Estimated by a model fitted to DFT

estimated HSE06 gives S substituting for O beside substitutional S on the O sublattice in MgO (Fm-3m) a pair binding energy at total charge 0 of 0.07 eV.
surrogate HSE06 gives interstitial Co next to interstitial Cu in diamond cubic Si (Fd-3m) (remark: shallow levels aren't counted) a +2/+1 charge-state transition energy above the VBM of 0.55 eV.